Compound  Space group  Functional  Remark  Result
Ca2La4CeNpS8  R-3m  ML-r2SCAN+rVV10  -  interconnect figure of merit ρλ 26.9 ×10⁻¹⁶ Ω m²
orthorhombic SrZrO3(010)/tetragonal ZnSnAs2(110) interface  -  ML-r2SCAN+rVV10 with HSE06 band edges  -  conduction-band offset (SrZrO3 minus ZnSnAs2) 1.82 eV
AgPbPO4  P-1  ML-r2SCAN+U  -  longitudinal sound velocity 3.25 km/s
Ba2Pt4ZnLi3  P-4m2  ML-r2SCAN  -  lowest plasma frequency ω_p 2.73 eV
Sr2GdCu2TaO8  P4/mmm  ML-r2SCAN  -  splitting between the lowest CB and the next like-spin CB 0.06 eV
Dy2FeSi2  C2/m  ML-r2SCAN  4f moments left out  logarithmic volume derivative of the magnetic moment 1.11
Sr11YAu8  Im-3m  ML-r2SCAN  -  solar absorptivity of the opaque material 37.6 %
Pb2Te  Pmmn  ML-rev-vdW-DF2  -  mass per unit volume 8.91 g/cc
MgAg6Ga  P4/mmm  ML-r2SCAN  -  imaginary part of the interband dielectric function at 0.5 eV 81
Al4Co3P  Cmc2_1  ML-r2SCAN  -  transverse wave speed c_T 4.18 km/s
Co2Sc3Mn2N3  I4/mmm  ML-r2SCAN  -  spin polarization ratio at the Fermi level 12 %
LaBi2Ge  P6_3/mmc  ML-r2SCAN  -  imaginary part of the interband dielectric function at 0.75 eV 47.3